Machine-learning estimates, not calculations

{"formula": "Cmc21 Si2N2O(110) on Fm-3m BaTe(100)", "xc": "ML-r2SCAN+rVV10", "work of separation W_sep [J m⁻²]": 1.69}
{"formula": "trigonal CaZn₂P₂ (101̄1) covered by cubic Si (100)", "xc": "ML-r2SCAN+rVV10", "work of separation W_sep [J m⁻²]": 1.2}